| Formula | Theory | Remark | Result |
|---|---|---|---|
| amorphous zirconium hafnium niobium oxide (Zr0.62Hf0.24Nb0.14O2.07) | ML-r²SCAN | a learned potential made the glass | low-frequency dielectric constant 22.9 |
| tetragonal CaHI(001) covered by rutile-type IrO2(110) | ML-r²SCAN+rVV10 with HSE06 band edges | this method failed a lab check | ΦBn 2.80 eV |